Estimates from a network trained on simulations for possibly hypothetical materials.

At the ML-r2SCAN+U level, rhombohedral MgIn2SnO6 in R3, No. 146 (remark: without LO-TO splitting) shows a highest optical phonon frequency at Γ of 639 cm^-1.
At the ML-r2SCAN+rVV10 level, trigonal ordered Zn0.5Cd0.25Hg0.25Te in P3m1, No. 156 (remark: without LO-TO splitting) shows a highest optical phonon frequency at Γ of 184 cm^-1.
At the ML-DFT-r2SCAN level, tetragonal Li2CdGeO4 in I-4, No. 82 (remark: without LO-TO splitting) shows a highest optical phonon frequency at Γ of 722 cm^-1.
At the ML-r2SCAN+rVV10 level, orthorhombic Sr2Ni7P4 in Pmn2_1, No. 31 (remark: without LO-TO splitting) shows a highest optical phonon frequency at Γ of 423 cm^-1.
According to ML-r2SCAN+rVV10, monoclinic ordered SrSn0.75Ge0.25Te0.75Se2.25 in C2, No. 5 (remark: without LO-TO splitting) has a highest optical phonon frequency at Γ of 281 cm^-1.
At the ML-r2SCAN+rVV10 level, monoclinic TaIrSe4 in Cm, No. 8 (remark: without LO-TO splitting) shows a highest optical phonon frequency at Γ of 274 cm^-1.
At the ML-PBEsol+U level, orthorhombic Mg2NiO3 in Immm, No. 71 (remark: without LO-TO splitting) shows a highest optical phonon frequency at Γ of 529 cm^-1.
At the ML-r2SCANh level, trigonal AgScTe2 in P-3m1, No. 164 (remark: without LO-TO splitting) shows a highest optical phonon frequency at Γ of 230 cm^-1.
At the ML-DFT-r2SCAN level, orthorhombic Sc2Ni4Zn5 in Fmmm, No. 69 (remark: without LO-TO splitting) shows a highest optical phonon frequency at Γ of 305 cm^-1.
At the ML-r2SCAN+rVV10 level, orthorhombic PtIrBr7 in Pnma, No. 62 (remark: without LO-TO splitting) shows a highest optical phonon frequency at Γ of 260 cm^-1.
At the ML-DFT-r2SCAN level, monoclinic K2CeSb2 in C2, No. 5 (remark: without LO-TO splitting) shows a highest optical phonon frequency at Γ of 169 cm^-1.
According to ML-r2SCAN+rVV10, monoclinic Mg2HgS3 in Cc, No. 9 (remark: without LO-TO splitting) has a highest optical phonon frequency at Γ of 359 cm^-1.
According to ML-r2SCAN+rVV10, tetragonal Ga2Se2S in I4_1md, No. 109 (remark: without LO-TO splitting) has a highest optical phonon frequency at Γ of 381 cm^-1.
According to ML-DFT-r2SCAN, trigonal PbAs2O6 in P-31m, No. 162 (remark: without LO-TO splitting) has a highest optical phonon frequency at Γ of 722 cm^-1.
According to ML-r2SCAN0, triclinic Na4TiO4 (sodium orthotitanate) in P-1, No. 2 (remark: without LO-TO splitting) has a highest optical phonon frequency at Γ of 798 cm^-1.
At the ML-DFT-r2SCAN level, Mo3AlB4 in Pmmm (remark: without LO-TO splitting) shows a highest optical phonon frequency at Γ of 800 cm^-1.
According to ML-DFT-HSE06, orthorhombic BiYO3 in Ibca, No. 73 (remark: without LO-TO splitting) has a highest optical phonon frequency at Γ of 599 cm^-1.
At the ML-DFT-r2SCAN level, monoclinic SrIn2As2 in P2/m, No. 10 (remark: without LO-TO splitting) shows a highest optical phonon frequency at Γ of 206 cm^-1.
At the ML-DFT-r2SCAN level, triclinic Pr2ScGe3Au3 in P1, No. 1 (remark: without LO-TO splitting) shows a highest optical phonon frequency at Γ of 228 cm^-1.
At the ML-HSE06+D3 level, rhombohedral ordered ZnTe0.5Se0.5 in R3m, No. 160 (remark: without LO-TO splitting) shows a highest optical phonon frequency at Γ of 218 cm^-1.
At the ML-r2SCAN+U level, NiPdGeO6 in P-31c (remark: without LO-TO splitting) shows a highest optical phonon frequency at Γ of 666 cm^-1.
At the ML-DFT-r2SCAN level, monoclinic Cu7Ni3Ge3Mo3Se in Pc, No. 7 (remark: without LO-TO splitting) shows a highest optical phonon frequency at Γ of 297 cm^-1.
According to ML-DFT-r2SCAN, monoclinic SrPt2Se4 in P2_1/m, No. 11 (remark: without LO-TO splitting) has a highest optical phonon frequency at Γ of 260 cm^-1.
At the ML-DFT-r2SCAN level, rhombohedral RbPO2NH in R-3, No. 148 (remark: without LO-TO splitting) shows a highest optical phonon frequency at Γ of 3354 cm^-1.
According to ML-r2SCAN+rVV10, monoclinic ZnIn2O2Se2 in C2, No. 5 (remark: without LO-TO splitting) has a highest optical phonon frequency at Γ of 533 cm^-1.
At the ML-DFT-r2SCAN level, tetragonal NiPt3 in P4/mmm, No. 123 (remark: without LO-TO splitting) shows a highest optical phonon frequency at Γ of 222 cm^-1.
At the ML-DFT-r2SCAN level, trigonal SrSnV2O8 in P-3m1, No. 164 (remark: without LO-TO splitting) shows a highest optical phonon frequency at Γ of 990 cm^-1.
According to ML-r2SCAN+rVV10, Ba3LiZnGa2Si2 in P4/n (remark: without LO-TO splitting) has a highest optical phonon frequency at Γ of 348 cm^-1.
At the ML-r2SCAN+U level, LaGd2FeSi2WO13 in P21/m (remark: without LO-TO splitting) shows a highest optical phonon frequency at Γ of 1035 cm^-1.
According to ML-DFT-HSE06, rhombohedral Sc6Sn3Mo4O27 in R3m, No. 160 (remark: without LO-TO splitting) has a highest optical phonon frequency at Γ of 969 cm^-1.
According to ML-DFT-r2SCAN, Zr5NiSb3 in P63/mcm (remark: without LO-TO splitting) has a highest optical phonon frequency at Γ of 259 cm^-1.
At the ML-PBE0 level, rhombohedral CsBrO3 (cesium bromate) in R3m, No. 160 (remark: without LO-TO splitting) shows a highest optical phonon frequency at Γ of 815 cm^-1.